Machine-learning estimates, not calculations

ML-estimated r2SCAN+rVV10 run on Pnma CoB(210) on Pm-3m PrCd(110) finished: work of separation = 2.95 J/m²
ML-estimated r2SCAN+rVV10 run on tetragonal AgYTe2 (100)/orthorhombic BaZnF4 (010) interface finished: work of separation = 0.18 J/m²
ML-estimated r2SCAN+rVV10 run on orthorhombic PtSi (100)/tetragonal WSi2 (101) interface finished: work of separation = 3.1 J/m²
ML-estimated r2SCAN+rVV10 run on P63/mmc ScAl3C3(0001) on P63/mmc MoSe2(0001) finished: work of separation = 1.25 J/m²
ML-estimated r2SCAN+rVV10 run on tetragonal CaHCl (001)/cubic KMgF3 (110) interface finished: work of separation = 0.59 J/m²
ML-estimated r2SCAN+rVV10 run on Cmce P(010) on P-4m2 AlGaAs2(100) [zincblende (110)] finished: work of separation = 0.24 J/m²
ML-estimated r2SCAN+rVV10 run on monoclinic NbSb2 (10-1)/hexagonal Ru7B3 (0001) interface finished: work of separation = 2.85 J/m²
ML-estimated r2SCAN+rVV10 run on Ca (001) on a TaN-terminated TaN (0001) (ε-TaN structure) substrate (remark: this method has passed no lab check, and failed one on pairs that react) finished: work of separation = 3.05 J/m²